formula  space group  functional  hole effective mass mp* [m_0]
vacancy-ordered double perovskite K2PdBr6  -  ML-r2SCAN+rVV10  1.46
KScThCl6  R-3c  ML-r2SCAN+rVV10  8.7
Cr2MgMn3O8  P4332  ML-r2SCAN+U  4.4
Ho2NiMnO6  P21/c  ML-r2SCAN+U  1.97
beta-CuB4O7  -  ML-r2SCAN  6.3
LiNiTe2O8  P-1  ML-r2SCAN+U  3.5
BiCrBPTe6  R-3  ML-r2SCAN+rVV10  0.65
KBaBiBr6  P-31c  ML-r2SCAN+rVV10  10.9